Surrogate-model predictions

Calculations on As on Hf's site next to interstitial N in monoclinic HfO2 [P21/c] with ML-HSE (remark: shallow levels aren't counted) yield a trap level E_t − E_v (2+/3+) of 1.65 eV.